Approximate values from a learned model for possibly hypothetical materials.

| Formula | Space group | Method | μ0M [T] |
|---|---|---|---|
| In2Ni4Ge2CN | Amm2 | ML-r²SCAN | 0.017 |